Estimated by a model fitted to DFT

At the ML-estimated r²SCAN+rVV10 level, R32 Ni3S2(21-31) deposited on Pnnm CaBr2(010) (remark: this method failed a lab check: work of separation) shows a work of separation (WoS) of 0.31 J/m².